These notes report only estimates from a machine-learned model of what the named methods would give, not calculations or measurements. Some random noise has been added.

[estimated r²SCAN] The bulk-to-interface transfer energy (dopant energy at the best interface site minus that in the semiconductor) for the Cr_i defect in the interfacial region of NbRh₃/SiGe (100) (remark: an idealized interface) is about -2.1 eV.
The value we adopt for the estimated r²SCAN segregation energy per dopant atom of the B interstitial at the interface that Ge (100) forms with CaGe (remark: an idealized interface) is about -2.14 eV.
For reference, the estimated r²SCAN relaxed film-substrate work of separation for the NiAl (110)/WSi-terminated W₅Si₃ (110) interface with Mg at 0.25 monolayer coverage (remark: not checked against measurements) is about 1.3 J/m2.
This section concerns Ru (0001)/Ti-terminated PbTiO₃ (100) with 9.2e14 atoms/cm² of C between film and substrate (remark: this method failed a lab check: a work of adhesion's change between two substrates), whose work of separation in estimated r2SCAN+rVV10 is 1.9 J/m2.
The relaxed separation work obtained with estimated r²SCAN for a layer of Bi (0001) on a substrate of tungsten carbide-structured TaN (10-10) with Si at a dose of 8.9e14 cm^-2 sandwiched between them (remark: not checked against measurements) is 0.5 J/m2.
The estimated HSE06 number for the binding energy of the added interstitial of a single Cl interstitial added to the Mg3V complex in diamond-cubic Ge (Fd-3m) (remark: all defects neutral) is 4.30 eV.
The estimated HSE06 value of the association energy (> 0 is attractive) for neutral pair from neutral constituents for a defect pair of a vanadium interstitial defect and a Zr interstitial defect in m-HfO2 is -0.1 eV.
